Machine-learning estimates for known or invented materials (not simulated directly)

With ML-r2SCAN+rVV10, we obtain for magnesium silicon arsenide in R-3m, No. 166 a VLT (10 nm film) of 28.5 %.
Calculations on Cr4Mg5Fe in P4/mmm, No. 123 with ML-r²SCAN yield a VLT (10 nm film) of 23.3 %.
Calculations on La6Sb2As3P in P3c1 with ML-r2SCAN+rVV10 yield a VLT (10 nm film) of 45.0 %.
Calculations on Cu2Pt8Zr in C2/m, No. 12 with ML-r²SCAN yield a VLT (10 nm film) of 15.8 %.